Surrogate-model predictions

Interstitial C and an interstitial F atom side by side in monoclinic ZrO2 was studied in ML-predicted HSE06, where its reaction energy gain for C_i(+4) + F_i(-1) → C_i–F_i(+3) equals 1.39 eV. Within ML-predicted HSE06, Be on Si's site next to In on Si's site in β-Si3N4 is found to have a neutral-state association energy of 1.01 eV. Interstitial nitrogen diffusion in SiC (F-43m) (3C, charge -1) was studied in ML-r2SCAN, where its migration barrier equals 2.31 eV. The W-on-Ga substitution immediately neighbouring the C-on-Ga substitution in wurtzite GaN was studied in estimated HSE06 (remark: shallow levels aren't counted), where its +3/+2 charge-state transition energy above the VBM equals 1.51 eV. Within estimated HSE06, interstitial Ni next to interstitial vanadium (V, which isn't a vacancy) in HfO2 (Pca21) is found to have an association energy (> 0 is attractive) for (Ni<sub>i</sub>-vanadium<sub>i</sub>) (q = -2) formed from Ni<sub>i</sub> (q = -1) + vanadium<sub>i</sub> (q = -1) of 0.69 eV. A complex of indium at a carbon site and an In_C substitution in diamond was studied in estimated HSE06 (remark: shallow levels aren't counted), where its thermodynamic charge transition level (+1/0) from the valence band equals 1.13 eV. Within ML-predicted HSE06, substitutional W on the Y site directly beside substitutional Si on the Y site in bixbyite Y2O3 (remark: shallow levels aren't counted) is found to have a thermodynamic +2/+1 level above the valence band of 4.3 eV. An extra N atom between lattice sites in the first coordination shell of In at a site normally held by Cu in Cu2O (Pn-3m) was studied in surrogate HSE06, where its binding energy for all-neutral constituents equals 0.97 eV. Within ML-estimated HSE06, the Mo_Ca-V_Ca complex in fluorite CaF2 (remark: shallow levels aren't counted) is found to have a location of ε(0/-1) above the valence band edge of 5.17 eV. Within estimated HSE06, interstitial Si atoms [0] in Ga2O3 (C2/m) (β-phase) is found to have an activation energy for migration of 0.64 eV. Within estimated HSE06, Y at a Ga site beside substitutional P on the As sublattice in zinc-blende GaAs is found to have a binding energy for all-neutral constituents of 0.15 eV. Zn on the Si site next to a Cu atom at an interstitial site in α-quartz SiO2 was studied in ML-HSE06, where its binding energy (positive if they attract) (between neutral defects) equals 7.43 eV. Within estimated HSE06, tellurium hopping via vacancies in SrTiO3 (I4/mcm) (tetragonal, on O's site, paired with a vacancy of O, charge 0) is found to have a migration barrier of 2.52 eV. S_Ti–V_Ti pair in rock-salt TiN was studied in surrogate r2SCAN, where its diffusion barrier equals 3.77 eV. Within ML-estimated r2SCAN, interstitial Mo diffusion in GeO2 (P42/mnm) (rutile, charge +3) is found to have an activation energy for migration of 1.6 eV. Substitutional Ba on the Ti sublattice paired with Sn on the Ti site in rutile TiO2 was studied in ML-predicted HSE06, where its association energy for Ba_Ti(0) + Sn_Ti(0) → Ba_Ti–Sn_Ti(0) equals 0.03 eV.